Estimates, from a fitted model

Columns: ML-estimated average atomic volume [Å³/atom]; ML-estimated thermal conductivity k [W m⁻¹ K⁻¹]; ML-estimated compression modulus [GPa]; ML-estimated Debye temperature θ_D [kelvin]; ML-estimated shear modulus μ [GPa]
Ca2Al9P3: 19.6 13.5 69 444 40.4
Cu2P5Ru3: 14.1 6.1 165 414 80
LaZr0.05Ti0.45Co0.05Ni0.45O3: 12.2 2.53 163 468 81
KRbZnO2: 18.4 1.85 46.7 273 18.9
Cs2NiCl4: 33 0.72 14.2 143 6.6
Os0.4Co0.6: 12.2 41.6 291 441 145
AgBi(AsS3)2: 22 0.69 32.7 205 16.9
Si8H8O4Ru: 14.1 4.08 23.5 364 17.0